Crystal	Method	Remark	Electron barrier [eV]
TiAl2 deposited on GaN(10-10)	ML-r2SCAN with HSE06 band edges	this method failed a lab check	0.63
Ca5Au2 deposited on BP(001)	ML-r2SCAN with HSE06 band edges	this method failed a lab check	0.83
Ru deposited on O-terminated diamond(111)	ML-r2SCAN with HSE06 band edges	this method failed a lab check	3.70
Sc5Si3 on InGaAs2(001)	ML-r2SCAN with HSE06 band edges	this method failed a lab check	-0.24